Surrogate-model predictions

When F-43m ZnTe(110) with a R-3c NdAlO3(10-14) overlayer is calculated with ML-r2SCAN+rVV10, the interface separation energy is 0.65 J m-2. When P6_3/mmc Lu(0001) with a P6_3/mmc Hf(10-10) overlayer is calculated with ML-r2SCAN+rVV10, the interface separation energy is 3.33 J m-2. We ran ML-r2SCAN+rVV10 on R-3m NaYS2(0001) with a Pnma Sr2Sn(101) overlayer and found that its interface separation energy is 0.84 J m-2. We ran ML-r2SCAN+rVV10 on P4/mbm V3B2(110) on P4mm BaTiO3(100) (remark: this method failed a lab check: work of separation) and found that its interface separation energy is 3.27 J m-2. When Pm-3m SrMg(111) with a Pm-3m Pd3Sn(111) overlayer is calculated with ML-r2SCAN+rVV10, the interface separation energy is 2.37 J m-2. We ran ML-r2SCAN+rVV10 on Pnma Sb2Se3(100) with a Fm-3m Co2FeAl(100) overlayer (remark: this method failed a lab check: work of separation) and found that its interface separation energy is 2.52 J m-2. We ran ML-r2SCAN+rVV10 on Pn-3m SiC2N4(110) with a Pm-3m MgAu(110) overlayer (remark: this method failed a lab check: work of separation) and found that its interface separation energy is 0.61 J m-2. When Fddd BaAu2P4(001) with a P6_3/mmc C(0001) overlayer is calculated with ML-r2SCAN+rVV10 (remark: this method failed a lab check: work of separation), the interface separation energy is 0.31 J m-2. When I4/mmm Pr2O2Te(101) with a Pnma PtSi(100) overlayer is calculated with ML-r2SCAN+rVV10 (remark: this method failed a lab check: work of separation), the interface separation energy is 1.39 J m-2. When F-43m CuI(110) with an I4/mmm Ba3In2O6(001) overlayer is calculated with ML-r2SCAN+rVV10, the interface separation energy is 0.5 J m-2. We ran ML-r2SCAN+rVV10 on a Sn(100) coating on MgWO4(−111) (remark: this method failed a lab check: a work of adhesion's change between two substrates) and found that its work of interfacial separation per unit area is 0.37 J m-2. We ran ML-r2SCAN+rVV10 on I-42m Cu2CdSiTe4(110) with a Pm-3m CoAl(110) overlayer (remark: this method failed a lab check: work of separation) and found that its interface separation energy is 1.36 J m-2. We ran ML-r2SCAN+rVV10 on P6/mmm TaB2(0001) on P6322 Ni3N(0001) and found that its interface separation energy is 5.65 J m-2. When Pm-3m TmIn3(111) with a P6/mmm SrPd5(0001) overlayer is calculated with ML-r2SCAN+rVV10, the interface separation energy is 3.46 J m-2. When P6_3/mcm Ti5Si3(10-10) with a Pmmn Cu3Al(100) overlayer is calculated with ML-r2SCAN+rVV10, the interface separation energy is 3.44 J m-2. When I4_1/amd ScVO4(101) with a P4/mcc NbTe4(110) overlayer is calculated with ML-r2SCAN+rVV10 (remark: this method failed a lab check: work of separation), the interface separation energy is 0.38 J m-2. When Pnma YF3(010) with a F-43m InSb(100) overlayer is calculated with ML-r2SCAN+rVV10, the interface separation energy is 0.27 J m-2. When P4/mbm Mo3B2(201) on I4/mmm TiH2(112) is calculated with ML-r2SCAN+rVV10, the interface separation energy is 3.15 J m-2. When Pm-3m PrMg(100) on P4/mmm MnPt(001) is calculated with ML-r2SCAN+rVV10, the interface separation energy is 3.27 J m-2. When F-43m BP(100) with a Fm-3m NdSb(100) overlayer is calculated with ML-r2SCAN+rVV10 (remark: this method failed a lab check: work of separation), the interface separation energy is 2.06 J m-2. When Pbam Y4C5(100) with a Fm-3m AcH2(111) overlayer is calculated with ML-r2SCAN+rVV10, the interface separation energy is 0.99 J m-2. We ran ML-r2SCAN+rVV10 on P3_121 Se(10-10) with a Cmcm Hf3AlN(010) overlayer (remark: this method failed a lab check: work of separation) and found that its interface separation energy is 4.35 J m-2. When P6_3/mmc K3Bi(0001) with a F-43m CdSe(110) overlayer is calculated with ML-r2SCAN+rVV10, the interface separation energy is 0.57 J m-2. When P63/mmc Re(0001) on Pnma Ni2Si(100) is calculated with ML-r2SCAN+rVV10, the interface separation energy is 4.39 J m-2. We ran ML-r2SCAN+rVV10 on P-3m1 SrZn2As2(0001) with a Fm-3m ZrO2(110) overlayer and found that its interface separation energy is 1.21 J m-2. When R3c LiNbO3(11-20) with a Pm-3m VIr3(110) overlayer is calculated with ML-r2SCAN+rVV10 (remark: this method failed a lab check: work of separation), the interface separation energy is 2.35 J m-2. When P6_3/mmc Os(0001) with a Cmcm CaAg(010) overlayer is calculated with ML-r2SCAN+rVV10, the interface separation energy is 2.6 J m-2. When P2_1/m HfSe3(001) with a Pm-3m ScRh3(110) overlayer is calculated with ML-r2SCAN+rVV10 (remark: this method failed a lab check: work of separation), the interface separation energy is 2.32 J m-2. When P-3m1 Ag2F(10-10) with a Pm-3m NdHg(110) overlayer is calculated with ML-r2SCAN+rVV10, the interface separation energy is 2.64 J m-2. When Fm-3m Ag(100) with a Pm-3m Ti3InN(111) overlayer is calculated with ML-r2SCAN+rVV10, the interface separation energy is 2.58 J m-2. When Pm-3m TbMg(110) with a Cmcm TiSi2(010) overlayer is calculated with ML-r2SCAN+rVV10, the interface separation energy is 2.6 J m-2. When an Al3Sc(111) coating on BeO(11−20) is calculated with ML-r2SCAN+rVV10 (remark: this method failed a lab check: a work of adhesion's change between two substrates), the work of interfacial separation per unit area is 0.59 J m-2.